Estimated by a model fitted to DFT

Crystal	Theory	Work of separation [J/m²]
cubic HfW₂(111) with a hexagonal V₂AlC(0001) overlayer	ML-predicted r2SCAN+rVV10	5.6